Estimates, from a fitted model

Columns: ML-estimated average atomic volume [Å³ per atom]; ML-estimated isotropic shear modulus [GPa]; ML-estimated enthalpy of formation [eV/atom]; ML-estimated highest phonon frequency ω_max [cm⁻¹]; ML-estimated thermal conductivity [W/mK]
Ti₃CsSi₂Te₆O₂₅, 13.9 47 -2.1 1000 1.59
Eu₃KSiI₃O₄, 25 19 -2.7 690 1.41
K2MnAs2H2O8F2, 13.5 19 -1.8 1800 1.43
barium strontium antimonide (Ba₂SrSb₄), 36 19 -1.0 180 0.82
HoSiPd, 18.2 59 -1.1 320 13.8
potassium tantalum oxide (K₂Ta₄O₁₁), 14.0 67 -3.0 970 2.71
Pr-Al-Cd-Cu compound Pr₄AlCd₃₄Cu₃, 22 27 -0.17 200 23.7
O₉H₆F₂INa, 11.3 10 -0.71 2500 0.98
Si₀.₄Ge₀.₆O₂, 12.9 36 -2.4 1100 8.7
strontium manganese niobium oxide (Sr₃MnNb₂O₉), 13.1 72 -3.1 810 1.96
ZrBa₄Te₃As₆, 30 24 -1.2 260 0.71
BBiRu, 16.2 64 0.10 720 14.5
cesium scandium vanadium oxide (CsScV₂O₇), 16.8 27 -2.8 980 2.02
monoclinic Pt₄Eu₂Rb₅O₁₃F (space group P2₁/m, No. 11), 16.4 29 -1.8 720 2.50
platinum silver iodide (Pt₀.₅₃Ag₀.₄₇I), 29 9 -0.23 190 0.69
Na2ZrB2O6, 11.6 40 -2.9 1300 2.99